Estimates, from a fitted model

Columns: ML-estimated volume per atom [Å³/atom]; ML-estimated highest optical mode frequency [cm⁻¹]
NaRb2H4NS2O8, 13.05 2528
CdRe2Cs12S18O6F12, 26.3 986
P2CoCuSe7, 23.2 462
SbTeIr, 21.7 224
Mo2O8Pb3, 16.30 903
Ba3Y2Zn5O11, 14.54 647
Ba2.1Sr0.9MgNb2O9, 13.63 808
Ba0.99Ca0.01PrF6, 15.33 509
Ba5Pr2ZrAl2O13, 16.24 785
Ca7Ge4Sb6O30, 12.40 863
ScOs0.9Ru0.1Ge (P-62m, #189), 16.10 314
CaVSbO5, 13.09 878
SnH5I3N2O3, 18.25 3055
In0.344Bi1.376As0.26Se3, 27.3 215
Hf3O, 17.08 430
Dy3Sn3O10F (P21/c), 12.58 762
Tl2AgMoF6, 17.20 546
Li2GeC4S8, 21.1 1186
Ca2Bi0.97Sb0.03CoO5, 13.88 719
BaLa3AlS7, 24.7 449
OsGe, 14.63 311
CaH6C2Br4O4 (P21/c, #14), 16.16 3129
CaNiSnH (P4/nmm, #129), 17.21 837
AlTeS2N2Cl5, 26.1 1156
Ba2CrPO6, 13.72 984
HfTiGeO, 14.21 484
Ho4Zn5Ge6, 19.19 237
Ba4NaAl2Tm8Cl3O18, 15.67 757
Rb2PdCl4 (P4/mmm), 32.1 328
HoCdCu3.8Pt0.2, 15.62 264
Ho3B2, 20.1 517
Cs6SI4, 47.9 141